Output of a DFT surrogate for materials that may not exist (not first-principles results):

When SiSrTaOxNy glass (Si:Sr:Ta = 48:29:23, O:N = 80:20) is calculated with ML-HSE06 (remark: a learned potential made the glass), the estimated gap with tail states is 4.01 eV. We ran ML-HSE06 on As16Ga16Ge18Se37Te13 glass (remark: a learned potential made the glass) and found that its estimated gap without tail states is 1.86 eV. We ran ML-HSE06 on Ge9S74Sb17 glass (remark: a learned potential made the glass) and found that its estimated gap without tail states is 2.40 eV. We ran ML-r2SCAN on amorphous Se77Al23 oxynitride with 16% N (remark: a learned potential made the glass) and found that its estimated gap with tail states is 2.67 eV. When Al0.67Sr0.21Si0.12O1.455 glass is calculated with ML-r2SCAN (remark: a learned potential made the glass), the estimated gap with tail states is 4.11 eV. When amorphous Sb27Si12S61 is calculated with ML-r2SCAN+D3 (remark: a learned potential made the glass), the estimated gap without tail states is 2.11 eV. When amorphous Se88Ti6Y6 oxynitride with 12% N is calculated with ML-HSE06 (remark: a learned potential made the glass), the estimated gap with tail states is 3.61 eV. We ran ML-HSE06 on Ti0.55Ge0.21In0.18Y0.06O1.88 glass (remark: a learned potential made the glass) and found that its estimated gap with tail states is 4.13 eV. We ran ML-HSE06 on Ta0.44Y0.35Si0.21O2.045 glass (remark: a learned potential made the glass) and found that its estimated gap with tail states is 5.02 eV. When As49S22Sb7Te22 glass is calculated with ML-r2SCAN+D3 (remark: a learned potential made the glass), the estimated gap without tail states is 1.29 eV. When As48Ge19S33 glass is calculated with ML-r2SCAN+D3 (remark: a learned potential made the glass), the estimated gap without tail states is 1.57 eV. When S61Sb6Se14Si19 glass is calculated with ML-HSE06 (remark: a learned potential made the glass), the estimated gap without tail states is 2.88 eV. We ran ML-r2SCAN on amorphous Mg54Si46 oxynitride with 20% N (remark: a learned potential made the glass) and found that its estimated gap with tail states is 3.36 eV. We ran ML-HSE06 on amorphous Y52Si34Al9Ta5 oxide (remark: a learned potential made the glass) and found that its estimated gap with tail states is 5.49 eV. When As8Sb11Se81 glass is calculated with ML-HSE06 (remark: a learned potential made the glass), the estimated gap without tail states is 1.82 eV. We ran ML-HSE06 on As9Ga22Hg17Se52 glass (remark: a learned potential made the glass) and found that its estimated gap without tail states is 2.11 eV. When amorphous As83Sc17 oxynitride with 32% N is calculated with ML-r2SCAN (remark: a learned potential made the glass), the estimated gap with tail states is 2.55 eV. We ran ML-HSE06 on As28Ge5S11Se56 glass (remark: a learned potential made the glass) and found that its estimated gap without tail states is 2.32 eV. We ran ML-HSE06 on GaMgTaOxNy glass (Ga:Mg:Ta = 62:32:6, O:N = 72:28) (remark: a learned potential made the glass) and found that its estimated gap with tail states is 3.38 eV. When Si0.5La0.24Al0.2Sc0.06O1.75 glass is calculated with ML-r2SCAN (remark: a learned potential made the glass), the estimated gap with tail states is 4.43 eV. When Y0.54Ga0.46O1.5 glass is calculated with ML-r2SCAN (remark: a learned potential made the glass), the estimated gap with tail states is 3.73 eV. When Si0.79Sr0.21O1.79 glass is calculated with ML-HSE06 (remark: a learned potential made the glass), the estimated gap with tail states is 5.42 eV. When amorphous Si23S43As34 is calculated with ML-r2SCAN+D3 (remark: a learned potential made the glass), the estimated gap without tail states is 2.16 eV. We ran ML-HSE06 on S14Si19Te67 glass (remark: a learned potential made the glass) and found that its estimated gap without tail states is 1.60 eV. We ran ML-r2SCAN on Si0.82La0.13Ti0.05O1.935 glass (remark: a learned potential made the glass) and found that its estimated gap with tail states is 3.86 eV. We ran ML-r2SCAN on Al0.43Mg0.36Si0.17Ti0.04O1.425 glass (remark: a learned potential made the glass) and found that its estimated gap with tail states is 3.60 eV. We ran ML-r2SCAN on La0.42Al0.37Si0.21O1.605 glass (remark: a learned potential made the glass) and found that its estimated gap with tail states is 4.31 eV. We ran ML-HSE06 on amorphous Sr63Si37 oxynitride with 34% N (remark: a learned potential made the glass) and found that its estimated gap with tail states is 3.09 eV. When amorphous Ge10Se90 is calculated with ML-r2SCAN+D3 (remark: a learned potential made the glass), the estimated gap without tail states is 1.70 eV. When Si0.81Sc0.07Al0.06La0.06O1.905 glass is calculated with ML-HSE06 (remark: a learned potential made the glass), the estimated gap with tail states is 5.88 eV. When Mg0.76Ge0.24O1.24 glass is calculated with ML-r2SCAN (remark: a learned potential made the glass), the estimated gap with tail states is 3.45 eV. We ran ML-r2SCAN on Si0.71Al0.2La0.09O1.855 glass (remark: a learned potential made the glass) and found that its estimated gap with tail states is 4.40 eV.